Estimated by a model fitted to DFT

NiAl (110)/AlF3 (11−20) was studied in ML-estimated r2SCAN+rVV10 (remark: this method failed a lab check: a work of adhesion's change between two substrates), where its work of separation equals 0.52 J/m². Cd (0001)/Sc2Si2O7 (110) was studied in ML-estimated r2SCAN+rVV10 (remark: this method failed a lab check: a work of adhesion's change between two substrates), where its work of separation equals 0.45 J/m².